Surrogate-model predictions

- Pn-3m Cu2O(110)/R-3m CdCN2(01-12) stack: ML-estimated r2SCAN+rVV10 ideal work of separation 1.03 J m-2
- Ce(001)/ZrN(001) interface: ML-estimated r2SCAN+rVV10 (remark: this method has passed no lab check, and failed one on pairs that react) ideal work of separation 2.47 J m-2
- Fm-3m Pt(111) on P63mc CdSe(11-20): ML-estimated r2SCAN+rVV10 (remark: this method failed a lab check: work of separation) ideal work of separation 1.66 J m-2
- Ce(001)/LaAlO3(11−20) interface: ML-estimated r2SCAN+rVV10 (remark: this method failed a lab check: a work of adhesion's change between two substrates) ideal work of separation 2.06 J m-2
- Pm-3m ScPt3(100)/R-3m MoB2(10-14) stack: ML-estimated r2SCAN+rVV10 ideal work of separation 3.63 J m-2
- F-43m GaP(111)B on I-42d CuPN2(100): ML-estimated r2SCAN+rVV10 ideal work of separation 1.99 J m-2
- Ag(111) on MoSi-ended Mo3Si(001) (A15 structure): ML-estimated r2SCAN+rVV10 (remark: this method has passed no lab check, and failed one on pairs that react) ideal work of separation 2.51 J m-2
- P6/mmm AlB2(0001)/P63/mmc Hf(0001) stack: ML-estimated r2SCAN+rVV10 ideal work of separation 5.83 J m-2
- Fm-3m Ca(100)/Fm-3m SrO(100) stack: ML-estimated r2SCAN+rVV10 (remark: this method failed a lab check: work of separation) ideal work of separation 0.67 J m-2
- Pm-3m Na3OCl(100) on Fm-3m LaP(100): ML-estimated r2SCAN+rVV10 ideal work of separation 1.73 J m-2
- Pm-3m YZn(111)/R-3m Bi3Se4(0001) stack: ML-estimated r2SCAN+rVV10 ideal work of separation 3.27 J m-2
- Pm-3m CoAl(100)/P63/mmc Hf(10-11) stack: ML-estimated r2SCAN+rVV10 ideal work of separation 5.93 J m-2
- I41md NbAs(103) on P63/mmc Os(10-11): ML-estimated r2SCAN+rVV10 ideal work of separation 3.87 J m-2
- P63/mmc Mg(0001)/Fm-3m NaI(110) stack: ML-estimated r2SCAN+rVV10 (remark: this method failed a lab check: work of separation) ideal work of separation 0.23 J m-2
- I4/mcm V5Si3(110)/I-42d SiO2(001) stack: ML-estimated r2SCAN+rVV10 (remark: this method failed a lab check: work of separation) ideal work of separation 2.48 J m-2
- Fm-3m NiO(100)/Fd-3m MgRh2O4(100) stack: ML-estimated r2SCAN+rVV10 ideal work of separation 1.69 J m-2
- Al3Sc(111)/Ta2Si(101) interface: ML-estimated r2SCAN+rVV10 (remark: this method has passed no lab check, and failed one on pairs that react) ideal work of separation 3.16 J m-2
- Be(0001)/Sr-terminated SrHfO3(101) interface: ML-estimated r2SCAN+rVV10 (remark: this method failed a lab check: a work of adhesion's change between two substrates) ideal work of separation 1.25 J m-2
- P6/mmm YCu5(11-21)/P63/mmc Hf(0001) stack: ML-estimated r2SCAN+rVV10 ideal work of separation 3.57 J m-2
- Fm-3m NbN(100)/Cmcm TiSi2(021) stack: ML-estimated r2SCAN+rVV10 ideal work of separation 1.72 J m-2
- I4/mmm TiGa3(001) on Fd-3m MgIn2S4(100): ML-estimated r2SCAN+rVV10 (remark: this method failed a lab check: work of separation) ideal work of separation 1.64 J m-2
- Fd-3m ScNi2(111) on P4/nmm HfSiS(001): ML-estimated r2SCAN+rVV10 ideal work of separation 1.89 J m-2
- Fd-3m NdPt2(110)/Fd-3m Ge(100) stack: ML-estimated r2SCAN+rVV10 (remark: this method failed a lab check: work of separation) ideal work of separation 2.67 J m-2
- CuPd(110)/Al-terminated Nb2AlC(0001) interface: ML-estimated r2SCAN+rVV10 (remark: this method has passed no lab check, and failed one on pairs that react) ideal work of separation 4.25 J m-2
- P42/mnm SnO2(100)/P63/mmc MoSe2(0001) stack: ML-estimated r2SCAN+rVV10 ideal work of separation 0.33 J m-2
- Sr(111)/N-terminated tungsten carbide-structured TaN(0001) interface: ML-estimated r2SCAN+rVV10 (remark: this method has passed no lab check, and failed one on pairs that react) ideal work of separation 3.58 J m-2
- F-43m AlSb(110)/Fm-3m NaBr(100) stack: ML-estimated r2SCAN+rVV10 ideal work of separation 0.26 J m-2
- Pbcn Mo2C(111)/Pmc21 AlGaN2(110) [wurtzite (10-10)] stack: ML-estimated r2SCAN+rVV10 (remark: this method failed a lab check: work of separation) ideal work of separation 2.67 J m-2
- Nb(110) on In2O3(110) (bixbyite structure): ML-estimated r2SCAN+rVV10 (remark: this method failed a lab check: a work of adhesion's change between two substrates) ideal work of separation 3.29 J m-2
- P-6m2 TaN(10-10)/I41/amd YPO4(110) stack: ML-estimated r2SCAN+rVV10 (remark: this method failed a lab check: work of separation) ideal work of separation 0.57 J m-2
- P4/mmm TiAl(101)/I-42d AgGaS2(110) stack: ML-estimated r2SCAN+rVV10 (remark: this method failed a lab check: work of separation) ideal work of separation 2.07 J m-2
- Pnma Ni2Si(100)/C2/c Cu6Sn5(001) stack: ML-estimated r2SCAN+rVV10 ideal work of separation 2.92 J m-2